Calculated results with some random noise added

{"compound": "zinc-blende BAs", "system": "V_As defect next to a single Si atom replacing As", "method": "approximate HSE06", "remark": "Si_As–v_As(0) can rearrange into a lower defect; Si_As–v_As(-1) can rearrange into a lower defect", "charge transition level (0/-1) below the conduction band minimum [eV]": 0.95}
{"compound": "monoclinic HfO2", "system": "C_O-Mg_Hf complex", "method": "approximate HSE06", "+1/0 level below the conduction band minimum [eV]": 2.22}
{"compound": "InGaZnO4", "space_group": "P2/m", "system": "indium vacancy next to interstitial hydrogen, an ordered alloy", "method": "approximate HSE06", "transition level below conduction band (-1/-2) [eV]": 1.99}
{"compound": "α-Al2O3", "system": "Ga at a site normally held by Al adjacent to F substituting for O", "method": "approximate HSE06", "charge transition level (+1/-1) below the conduction band minimum [eV]": 1.73}
{"compound": "rutile GeO2", "system": "Ge vacancy beside a Si_Ge substitution", "method": "approximate HSE06", "remark": "the host may rearrange around Si_Ge–v_Ge(0); Si_Ge–v_Ge can rearrange into a lower defect", "depth of the 0/-2 level below the CBM [eV]": 2.8}
{"compound": "Hf0.5Zr0.5O2 in hafnia's polar orthorhombic form, with Hf and Zr in alternate (001) planes", "system": "Ta occupying one Hf site adjacent to one N atom in place of a host O atom", "method": "approximate HSE06", "+3/+2 thermodynamic level below the CBM [eV]": 4.01}
{"compound": "α-quartz SiO2", "system": "Mg occupying one Si site directly beside interstitial F", "method": "approximate HSE06", "remark": "Mg_Si–F_i(+2) can rearrange into a lower defect; the host may rearrange around Mg_Si–F_i(+2); Mg_Si–F_i(+1) can rearrange into a lower defect; the host may rearrange around Mg_Si–F_i(+1); Mg_Si–F_i can rearrange into a lower defect", "E_C − ε(+2/+1) [eV]": 7.64}